Output of a DFT surrogate for materials that may not exist (not simulated directly):

We ran ML-r2SCAN on a neutral Rh vacancy in Eu3Rh4Si4 (I-43m) (Rh-rich) and found that its unrelaxed formation energy E_f is 2.80 eV. We ran ML-r2SCAN on Ag₂CaGe (I4₁/amd) and found that its Im(ε) at 633 nm is 25.6.